These calculated values have been blurred a little, so none is exact

{"compound": "monoclinic HfO2", "space_group": "P21/c", "system": "single N atom replacing O and the N_O substitutional defect on neighbouring sites", "method": "approximate HSE06", "ε(+4/+3) above the valence band maximum [eV]": 1.23}